Estimated by a model fitted to DFT

monoclinic hafnia (P21/c, #14), barium-on-hafnium substitution complexed with an interstitial chromium atom (Ba(Hf)–Cr(i)); ML-predicted DFT-HSE06; binding energy (positive if they attract) (between neutral defects): 4.92 eV
quartz (silica) (P3221, #154), arsenic-on-silicon substitution complexed with an interstitial sodium atom (As(Si)–Na(i)); ML-DFT-HSE06; binding energy (positive if they attract) (between neutral defects): 4.71 eV
alpha-Al2O3 (R-3c), Sr on Al's site next to interstitial H; surrogate DFT-HSE06; binding energy (positive if they attract) (between neutral defects): 5.91 eV
4H-SiC (P63mc), S on Si's site next to interstitial O; surrogate DFT-HSE06; binding energy (positive if they attract) (S_Si(0) + O_i(0) → S_Si–O_i(0)): 2.47 eV
h-boron nitride, aluminum-on-boron substitution complexed with a nickel-on-boron substitution (AlB–NiB); surrogate DFT-HSE06; binding energy (positive if they attract) (Fermi level at the valence band's top): 0.46 eV
cubic scandia (Ia-3, #206), phosphorus-on-scandium substitution complexed with a tellurium-on-oxygen substitution (PSc–TeO); estimated DFT-HSE06; binding energy (positive if they attract) (P_Sc(+2) + Te_O(+4) → P_Sc–Te_O(+6)): -0.11 eV
HfZrO4 (HZO) (Pc, #7), calcium-on-hafnium substitution complexed with a zinc-on-zirconium substitution (CaHf–ZnZr), long-range-ordered alloy; estimated DFT-HSE06; binding energy (positive if they attract) (Fermi level at the host's own trapped hole's level): 1.1 eV
cubic indium(III) oxide, sulfur-on-oxygen substitution complexed with an interstitial copper atom (S(O)–Cu(i)); ML-predicted DFT-HSE06; binding energy (positive if they attract) (S_O(0) + Cu_i(+2) → S_O–Cu_i(+2)): 0.35 eV
zinc-blende gallium arsenide, scandium-on-gallium substitution complexed with a zinc-on-gallium substitution (ScGa–ZnGa); estimated DFT-HSE06; binding energy (positive if they attract) (between neutral defects): 0.01 eV
2H-molybdenum disulphide, gallium-on-sulfur substitution complexed with an interstitial oxygen atom (Ga(S)–O(i)); estimated DFT-HSE06; binding energy (positive if they attract) (Fermi level at the conduction band's bottom): 0.26 eV
antiferrodistortive STO, carbon-on-strontium substitution complexed with an indium-on-strontium substitution (CSr–InSr); surrogate DFT-HSE06; binding energy (positive if they attract) (between neutral defects): 0.46 eV
zinc-blende cadmium telluride (F-43m, #216), aluminum-on-cadmium substitution complexed with a sodium-on-cadmium substitution (AlCd–NaCd); surrogate DFT-HSE06; binding energy (positive if they attract) (between neutral defects): 1.88 eV
wurtzite GaN (P63mc), C on Ga's site next to interstitial Ga; ML-DFT-HSE06; binding energy (positive if they attract) (between neutral defects): 4.29 eV
β-gallium(III) oxide, carbon-on-gallium substitution complexed with a titanium-on-gallium substitution (CGa–TiGa); ML-DFT-HSE06; binding energy (positive if they attract) (between neutral defects): 0.31 eV
rhombohedral LaAlO3 (R-3c), Ba on Al's site next to Cl on O's site; ML-predicted DFT-HSE06; binding energy (positive if they attract) (Ba_Al(-1) + Cl_O(+1) → Ba_Al–Cl_O(0)): 0.64 eV
quartz-type germania, carbon-on-oxygen substitution complexed with a potassium-on-germanium substitution (CO–KGe); ML-DFT-HSE06; binding energy (positive if they attract) (between neutral defects): 6.05 eV
InGaZnO4 (P2/m), O on Ga's site next to interstitial O, an ordered alloy; estimated DFT-HSE06; binding energy (positive if they attract) (between neutral defects): 1.42 eV
wurtzite aluminum nitride, arsenic-on-nitrogen substitution complexed with a lithium-on-aluminum substitution (AsN–LiAl); ML-estimated DFT-HSE06; binding energy (positive if they attract) (As_N(+2) + Li_Al(+1) → As_N–Li_Al(+3)): 5.17 eV
alpha-germanium, lithium substitutional complexed with an oxygen substitutional (LiGe–OGe); ML-estimated DFT-HSE06; binding energy (positive if they attract) (Li_Ge(-1) + O_Ge(0) → Li_Ge–O_Ge(-1)): 2.79 eV
Si2N2O (Cmc21), Be on Si's site next to Ga on O's site; ML-estimated DFT-HSE06; binding energy (positive if they attract) (Fermi level at mid-gap): 1.82 eV
diamond cubic Si (Fd-3m), Pd on Si's site next to interstitial Fe; estimated DFT-HSE06; binding energy (positive if they attract) (Pd_Si(-1) + Fe_i(0) → Pd_Si–Fe_i(-1)): 0.88 eV
MgO (magnesium oxide) (Fm-3m, #225), silver-on-magnesium substitution complexed with an interstitial hydrogen atom (Ag(Mg)–H(i)); ML-DFT-HSE06; binding energy (positive if they attract) (between neutral defects): 4.27 eV
monoclinic zirconium dioxide, lithium-on-zirconium substitution complexed with an oxygen vacancy defect (LiZr–VO); estimated DFT-HSE06; binding energy (positive if they attract) (Fermi level at mid-gap): 2.27 eV
CuAu-type InGaAs2, chlorine-on-arsenic substitution complexed with a nickel-on-indium substitution (ClAs–NiIn), long-range-ordered alloy; ML-estimated DFT-HSE06; binding energy (positive if they attract) (Fermi level at mid-gap): 0.89 eV